Learned estimates of DFT results for possibly hypothetical materials

We ran ML-r2SCAN on CaAlCoO2 [Cm] (at 300 K) and found that its monoisotopic lattice thermal conductivity is 6.3 W m⁻¹ K⁻¹.
We ran ML-r2SCAN+U on rhombohedral MnAl$_{2}$O$_{4}$ [R32] (T/K = 300) and found that its monoisotopic lattice thermal conductivity is 13.9 W m⁻¹ K⁻¹.
When RaSr5YVO10 [I41/a] (at 300 K) is calculated with ML-r2SCAN, the monoisotopic lattice thermal conductivity is 1.85 W m⁻¹ K⁻¹.
When rhombohedral NaLaS$_{2}$ [R$\bar{3}$m] is calculated with ML-r2SCAN, the average lattice thermal conductivity κ$_{L}$ at 300 K without isotope scattering (Boltzmann transport equation, r2SCAN) is 2.77 W m⁻¹ K⁻¹.
We ran ML-r2SCAN+rVV10 on orthorhombic Ba$_{2}$Sr$_{2}$MgZnTe$_{6}$ [Pnma] (T/K = 300) and found that its monoisotopic lattice thermal conductivity is 0.73 W m⁻¹ K⁻¹.
When tetragonal LiYbF$_{4}$ (T/K = 300) is calculated with ML-r2SCAN, the monoisotopic lattice thermal conductivity is 4.9 W m⁻¹ K⁻¹.
We ran ML-r2SCAN on C6H10N8O5 [P-1] (at 300 K) and found that its monoisotopic lattice thermal conductivity is 1.75 W m⁻¹ K⁻¹.
We ran ML-r2SCAN on monoclinic CsRbHfTe$_{3}$ [P2$_{1}$/c] (temperature: 300) and found that its average lattice thermal conductivity κ$_{L}$ at 300 K without isotope scattering (Boltzmann transport equation, r2SCAN) is 0.307 W m⁻¹ K⁻¹.